According to an ML model of a dielectric-dependent hybrid + SOC, BiInO3/BaZr0.75Sn0.25O3 on LaLuO3(001) (remark: this method failed a lab check) has an electron barrier from BiInO3 into BaZr0.75Sn0.25O3 of 1.3 eV.
At the ML-DFT (r2SCAN) level, the a-HfSiO4/largely disordered RhRu interface (remark: a learned potential made the glass; this method failed a lab check) shows an eWF of 4.9 eV.
According to ML-DFT (r2SCAN), the (0001) surface of HfZnP in P3m1 has a vacuum work function of 4.4 eV.
According to ML-r2SCANh, VHgAg3O4 in R3m, No. 160 has a predicted bandgap energy of 2.1 eV.
At the ML-r2SCAN+rVV10 with HSE06 band edges level, the Cr(100)–monolayer MoSe2 interface (remark: this method failed a lab check) shows an n-type Schottky barrier of 0.8 eV.
According to ML-hybrid DFT (HSE06), a zirconium dopant on an actinium site (Zr_Ac) in Cr2BiAcO6 in R3, No. 146 (remark: further charges may be stable) has a (+/0) donor level above the valence band of 3.1 eV.
According to an ML model of the study of a defect (r2SCAN+rVV10, against HSE06's band edges), a hydrogen dopant on a tellurium site (H_Te) in Ga7Te10 in R32, No. 155 (remark: further charges may be stable) has a mid-gap defect formation energy in the most favourable chemical-potential limit of 1.6 eV.
At the ML-r2SCAN+rVV10 with HSE06 band edges level, the Mg2NF(001)/tetragonal BaTiO3(100) interface shows a hole barrier from Mg2NF into BaTiO3 of 1.2 eV.
At the ML-r2SCAN with HSE06 band edges level, a phosphorus dopant on a sulfur site (P_S) in Zn4Se3S in P-43m, No. 215 (growth conditions most conducive to defect formation) (remark: further charges may be stable) shows a formation energy ΔE_f with the Fermi level at the center of the bandgap of 0.4 eV.
At the ML-DFT (r2SCAN) level, Ra2Zn2P2O in C2/m shows an effective mass of holes of 0.7 m₀.
According to ML-DFT (r2SCAN), Be4Sb2SiTe3 in R-3m, No. 166 has a bulk modulus B of 58 GPa.
At the ML-r2SCAN+rVV10 level, the W(110)–monolayer ZrS3 interface shows an unrelaxed W_sep of 4.9 J/m^2.
At the ML-r2SCAN+rVV10 level, Hg3B2O6 in R-3c, No. 167 (T/K = 300) shows a lattice thermal conductivity κ_l in the absence of isotopic disorder of 2.1 W m-1 K-1.
At the ML-r2SCAN+rVV10 with HSE06 band edges level, the PdHg(101)/K2PtCl6(100) interface (remark: this method failed a lab check) shows an n-type Schottky barrier of 0.6 eV.
At the ML model of a learned potential level, melt-quenched amorphous Si-Ta-La-O (cation ratio Si:Ta:La = 45:28:27) shows a mass per unit volume of 5.0 g/cm3.
According to ML-DFT (r2SCAN), GaBa12Si3S20 in Pm, No. 6 has a high-frequency relative permittivity of 5.1.
At the ML-r2SCAN+rVV10 level, Pd(111)/HfN(001) (rock salt type) (remark: this method failed a lab check) shows a work of interfacial separation per unit area of 4.1 J/m^2.
At the ML-DFT (r2SCAN) level, O in Cu at 500 K shows a free energy of solute segregation to grain boundaries of -0.9 eV.
At the ML-BEEF-vdW, on RPBE's structures level, a Sc2SbP(10-10) slab in P63/mmc, No. 194 shows an adsorption energy ΔE_O calculated with the BEEF-vdW functional of -1.1 eV.
At the ML-DFT (r2SCAN) level, zinc in iridium at 800 K shows a free energy of solute segregation to grain boundaries of -0.3 eV.
At the ML-r2SCAN+rVV10 level, KSnF3 in R3c shows a shear modulus μ of 7 GPa.
At the ML-r2SCAN+rVV10 with HSE06 band edges level, Pm-3m FeCo(110) on Ia-3 Dy2O3(110) (remark: this method failed a lab check; 4f levels left out) shows an n-type Schottky barrier of 1.9 eV.
According to ML-DFT (r2SCAN), Bi3B14Sb21C2 in P-3m1, No. 164 has a predicted bandgap energy of 0.1 eV.
According to ML-DFT (r2SCAN), a Sc4Sb8Pd9Pb9(001) slab in Fmm2, No. 42 has a surface energy of 0.5 J/m^2.